Predictions of a model fitted to DFT (not calculations):

[ML-r2SCAN+rVV10] Cd(0001) on NaF(110) (rock salt structure) (remark: this method failed a lab check): reversible work per unit area to separate the interface into two free surfaces = 0.44 J/m²
[ML-r2SCAN+rVV10] cobalt (0001)–aluminium diboride-structured scandium diboride (101̄1) interface (remark: this method failed a lab check): reversible work per unit area to separate the interface into two free surfaces = 3.67 J/m²
[ML-r2SCAN+rVV10] hafnium (0001)–Al-terminated 211 MAX-structured Ti₂AlN (0001) interface (remark: this method failed a lab check): reversible work per unit area to separate the interface into two free surfaces = 3.62 J/m²
[ML-r2SCAN+rVV10] thallium (0001)–TiAl-terminated antiperovskite-structured Ti₃AlN (111) interface (remark: this method failed a lab check): reversible work per unit area to separate the interface into two free surfaces = 1.99 J/m²
[ML-r2SCAN+rVV10] lithium (110)–thortveitite-structured yttrium disilicate (110) interface (remark: this method failed a lab check): reversible work per unit area to separate the interface into two free surfaces = 0.97 J/m²
[ML-r2SCAN+rVV10] platinum (001)–S-terminated 211 MAX-structured Ti₂SC (0001) interface (remark: this method failed a lab check): reversible work per unit area to separate the interface into two free surfaces = 2.35 J/m²
[ML-r2SCAN+rVV10] CuPd (110)–TaN-terminated ε-Fe2N-structured ditantalum nitride (101̄1) interface (remark: this method failed a lab check): reversible work per unit area to separate the interface into two free surfaces = 3.03 J/m²
[ML-r2SCAN+rVV10] ruthenium (0001)–B-terminated CuAl2-structured dimolybdenum boride (001) interface (remark: this method failed a lab check): reversible work per unit area to separate the interface into two free surfaces = 5.19 J/m²